# ML estimates for materials that may not exist (not calculations)

Calculations on the ZrO2–SnZr interface with ML-DFT-r2SCAN (remark: a learned potential made the glass) yield a work per unit area to separate the interface without relaxation of 1.92 J/m2.
Calculations on SrCa7V4Cr4O24 [P21/c] with ML-DFT-r2SCAN (remark: without LO-TO splitting) yield an ω_max(Γ) of 827 cm^-1.